## AgGa$_3$As$_2$Se$_2$ [P$\bar{4}$m2], Mo-on-As substitution, Δμ at the growth limit of lowest defect ΔH$_f$
ML-r²SCAN with HSE06 band edges results
remark: further charges may be stable
formation energy with Fermi level in mid gap: 2.78 eV

## Ag$_3$SbO$_3$ [I$\bar{4}$3m], Ag vacancy defect, Δμ at the growth limit of lowest defect ΔH$_f$
ML-r²SCAN with HSE06 band edges results
remark: further charges may be stable
formation energy with Fermi level in mid gap: 0.49 eV

## ordered CdTe$_{0.5}$Se$_{0.5}$ [R3m], interstitial Cu atom
an ML model of the study of a defect (r²SCAN+rVV10, against HSE06's band edges) results
remark: further charges may be stable
defect's formation energy in mid-gap, under the growth that favours it: 0.76 eV

## titanium dioxide [Pbca], Gd-on-Ti substitution, Δμ at the growth limit of lowest defect ΔH$_f$
ML-r²SCAN with HSE06 band edges results
remark: further charges may be stable
formation energy with Fermi level in mid gap: 1.67 eV

## Al$_4$SiS$_8$ [F$\bar{4}$3m], Si vacancy defect, Δμ at the growth limit of lowest defect ΔH$_f$
ML-r²SCAN with HSE06 band edges results
remark: further charges may be stable
formation energy with Fermi level in mid gap: 1.84 eV

## Bi2Te3 [C2/m], interstitial Cu
an ML model of the study of a defect (r²SCAN+rVV10, against HSE06's band edges) results
remark: further charges may be stable
defect's formation energy in mid-gap, under the growth that favours it: 0.25 eV

## CaLaAgSe$_3$ [P2$_1$/m], La vacancy defect, Δμ at the growth limit of lowest defect ΔH$_f$
ML-r²SCAN+rVV10 with HSE06 band edges results
remark: further charges may be stable
formation energy with Fermi level in mid gap: 1.81 eV

## Cu2GeS3 [Cc], interstitial H
an ML model of the study of a defect (r²SCAN, against HSE06's band edges) results
remark: further charges may be stable
defect's formation energy in mid-gap, under the growth that favours it: 1.68 eV

## Li2UI6 [P-31c], U vacancy, in the growth that favours it most
ML-r²SCAN+rVV10 with HSE06 band edges results
remark: further charges may be stable
formation energy with Fermi level in mid gap: 2.53 eV

## lead sulfide [Fm$\bar{3}$m], interstitial Co atom
an ML model of the study of a defect (r²SCAN+rVV10, against HSE06's band edges) results
remark: further charges may be stable
defect's formation energy in mid-gap, under the growth that favours it: 1.46 eV

## BaZnSi$_2$Te$_2$O$_{12}$ [P$\bar{6}$c2], Te interstitial, Δμ at the growth limit of lowest defect ΔH$_f$
ML-r²SCAN with HSE06 band edges results
remark: further charges may be stable
formation energy with Fermi level in mid gap: 3.58 eV

## CO2 [Pa-3], F on O's site
an ML model of the study of a defect (r²SCAN+rVV10, against HSE06's band edges) results
remark: further charges may be stable
defect's formation energy in mid-gap, under the growth that favours it: 2.14 eV

## CsMgZn3P3 [Pmm2], Mg vacancy, in the growth that favours it most
ML-r²SCAN with HSE06 band edges results
remark: further charges may be stable
formation energy with Fermi level in mid gap: 1.09 eV

## Ga2AlSb3 [I-4m2], Se on Sb's site, in the growth that favours it most
ML-r²SCAN+rVV10 with HSE06 band edges results
remark: further charges may be stable
formation energy with Fermi level in mid gap: 1.17 eV

## SrCaAc$_4$Al$_4$O$_{14}$ [P2$_1$/c], Sr on the Ac site, Δμ at the growth limit of lowest defect ΔH$_f$
ML-r²SCAN with HSE06 band edges results
remark: further charges may be stable
formation energy with Fermi level in mid gap: -0.41 eV

## Mg3CdSe4 [P-43m], interstitial N
an ML model of the study of a defect (r²SCAN+rVV10, against HSE06's band edges) results
remark: further charges may be stable
defect's formation energy in mid-gap, under the growth that favours it: 4.03 eV

## ZnSnTeO$_6$ [P$\bar{3}$1c], O vacancy defect
an ML model of the study of a defect (r²SCAN, against HSE06's band edges) results
remark: further charges may be stable
defect's formation energy in mid-gap, under the growth that favours it: 0.92 eV

## FeGeSi30 [P1], interstitial H
an ML model of the study of a defect (r²SCAN, against HSE06's band edges) results
remark: further charges may be stable
defect's formation energy in mid-gap, under the growth that favours it: 1.11 eV

## Si$_3$F$_8$ [P2$_1$/c], F vacancy defect, Δμ at the growth limit of lowest defect ΔH$_f$
ML-r²SCAN+rVV10 with HSE06 band edges results
remark: further charges may be stable
formation energy with Fermi level in mid gap: 1.38 eV

## Ag$_2$CaSnTe$_4$ [I$\bar{4}$2m], interstitial H atom, Δμ at the growth limit of lowest defect ΔH$_f$
ML-r²SCAN+rVV10 with HSE06 band edges results
remark: further charges may be stable
formation energy with Fermi level in mid gap: 1.56 eV

## CsBC2O6 [I-42d], C on B's site, in the growth that favours it most
ML-r²SCAN with HSE06 band edges results
remark: further charges may be stable
formation energy with Fermi level in mid gap: 1.72 eV

## Ce$_2$ThS$_5$ [Pnma], Th on the S site, Δμ at the growth limit of lowest defect ΔH$_f$
ML-r²SCAN with HSE06 band edges results
remark: further charges may be stable
formation energy with Fermi level in mid gap: 2.97 eV

## ordered GeTe$_{0.5}$S$_{0.5}$ [Pm], interstitial H atom
an ML model of the study of a defect (r²SCAN+rVV10, against HSE06's band edges) results
remark: further charges may be stable
defect's formation energy in mid-gap, under the growth that favours it: 1.26 eV

## KCu$_3$S$_2$ [Fd$\bar{3}$m], K vacancy defect, Δμ at the growth limit of lowest defect ΔH$_f$
ML-r²SCAN+rVV10 with HSE06 band edges results
remark: further charges may be stable
formation energy with Fermi level in mid gap: 0.15 eV

## Ca3SiGe2O9 [C2/c], F on O's site, in the growth that favours it most
ML-r²SCAN with HSE06 band edges results
remark: further charges may be stable
formation energy with Fermi level in mid gap: 0.47 eV

## CdZn$_2$Se$_3$ [Cc], N-on-Se substitution
an ML model of the study of a defect (r²SCAN+rVV10, against HSE06's band edges, with one trapped carrier's self-interaction removed) results
remark: further charges may be stable
defect's formation energy in mid-gap, under the growth that favours it: 2.17 eV

## YMo$_2$SbO$_9$ [C2/c], Nb-on-Mo substitution, Δμ at the growth limit of lowest defect ΔH$_f$
ML-r²SCAN with HSE06 band edges results
remark: further charges may be stable
formation energy with Fermi level in mid gap: 1.92 eV

## Be$_2$Si$_2$AsP$_3$ [C2], Li-on-Be substitution, Δμ at the growth limit of lowest defect ΔH$_f$
ML-r²SCAN with HSE06 band edges results
remark: further charges may be stable
formation energy with Fermi level in mid gap: 1.08 eV

## FeScSi$_2$O$_7$ [C2], Ir-on-Fe substitution
an ML model of the study of a defect (r²SCAN+rVV10, against HSE06's band edges) results
remark: further charges may be stable
defect's formation energy in mid-gap, under the growth that favours it: 1.63 eV

## TiSnO$_3$ [P2$_1$/m], F-on-O substitution, Δμ at the growth limit of lowest defect ΔH$_f$
ML-r²SCAN+rVV10 with HSE06 band edges results
remark: further charges may be stable
formation energy with Fermi level in mid gap: 0.37 eV

## Nd4Zr3Bi2O15 [Pbam], Nd on Zr's site, in the growth that favours it most
ML-r²SCAN with HSE06 band edges results
remark: further charges may be stable
formation energy with Fermi level in mid gap: 0.23 eV

## ordered Cd$_{0.25}$Zn$_{0.75}$Se [P$\bar{4}$3m], interstitial B atom
an ML model of the study of a defect (r²SCAN, against HSE06's band edges) results
remark: further charges may be stable
defect's formation energy in mid-gap, under the growth that favours it: 3.99 eV